Neural-network predictions for real and hypothetical materials (not first-principles results).

## In<sub>2</sub>TlBaI<sub>6</sub>Br [P-1]
ML-r²SCAN+rVV10 results
hole mass: 1.5 m_e

## In<sub>2</sub>TlNaCl<sub>8</sub> [I-4]
ML-r²SCAN+rVV10 results
hole mass: 3 m_e

## Sn<sub>3</sub>Zn<sub>2</sub>O<sub>8</sub> [P4<sub>3</sub>32]
ML-r2SCAN meta-GGA results
hole mass: 7 m_e

## Al<sub>5</sub>O<sub>8</sub> [C2/m]
ML-r²SCAN+U results
hole mass: 4 m_e